A fitted model's guesses for possibly hypothetical materials (not calculations)

When CaPb3Se4 in Cmmm is calculated with ML-r2SCAN+rVV10 shifted to the HSE06 gap, the birefringence at 589 nm is 0.10.